Estimated by a model fitted to DFT

Fm-3m RbBr(100) with a P-6m2 NbN(10-10) overlayer | estimated r2SCAN+rVV10 (remark: this method failed a lab check: work of separation) | work of separation: 0.35 J/m^2